Estimates for ideal, clean interfaces

At the ML-estimated r2SCAN+rVV10 level, hexagonal Pt2Ge(11-21) on top of hexagonal K3As(10-10) (remark: this method failed a lab check: work of separation) shows a W_sep of 1.1 J m-2.
At the ML-estimated r2SCAN+rVV10 level, α-V2C(110) on top of cubic C(100) (remark: this method failed a lab check: work of separation) shows a W_sep of 5.13 J m-2.
At the ML-estimated r2SCAN+rVV10 level, rhombohedral InSe(0001) on top of cubic Li2Te(111) shows a W_sep of 0.24 J m-2.
At the ML-estimated r2SCAN+rVV10 level, bcc V(110) on top of hexagonal MnSb(10-10) shows a W_sep of 3.39 J m-2.
At the ML-estimated r2SCAN+rVV10 level, P-421c Pd4Se(100) on Cmcm DyCl3(021) (remark: this method failed a lab check: work of separation) shows a W_sep of 0.65 J m-2.
According to ML-estimated r2SCAN+rVV10, orthorhombic NiGe(001) on top of cubic SrTiO3(100) (remark: this method failed a lab check: work of separation) has a W_sep of 1.04 J m-2.
At the ML-estimated r2SCAN+rVV10 level, the BaSO4(100)/CoAl(110) interface (remark: this method failed a lab check: a work of adhesion's change between two substrates) shows a W_sep of 0.5 J m-2.
At the ML-estimated r2SCAN+rVV10 level, monoclinic ZrTe3(001) on top of C15 MgCu2(110) shows a W_sep of 1.26 J m-2.
At the ML-estimated r2SCAN+rVV10 level, rhombohedral NiS(02-21) on top of α-Pt2Si(101) shows a W_sep of 1.71 J m-2.
At the ML-estimated r2SCAN+rVV10 level, Cmcm BaPd(010) on P4/mmm BaNb7O9(001) shows a W_sep of 0.94 J m-2.
At the ML-estimated r2SCAN+rVV10 level, antiperovskite Ti3InN(110) on top of PbFCl-type NdOCl(001) (remark: this method failed a lab check: work of separation) shows a W_sep of 1.19 J m-2.
At the ML-estimated r2SCAN+rVV10 level, β′-TaRu(111) on top of orthorhombic Pd2B(101) shows a W_sep of 4.05 J m-2.